According to ML-r2SCAN meta-GGA, Sc3RbB (Pm-3m, #221) has a ħω_p of 1.9 eV.

At the ML-r2SCAN meta-GGA level, Ca24Hf3NbO32(2 1 0) surface (P4/mmm, #123) shows an ionization potential (IP) of 2.1 eV.

At the ML model of the study of a defect (r²SCAN+rVV10, against HSE06's band edges) level, interstitial H in CuI (P63mc) (remark: further charges may be stable) shows an E_f(defect) at EF = (EV + EC)/2 for the most favorable chemical potentials of 1.4 eV.

According to ML-HSE06 hybrid DFT, Rh4SnGe3 (Pm) has an estimated electronic band gap of 0.0 eV.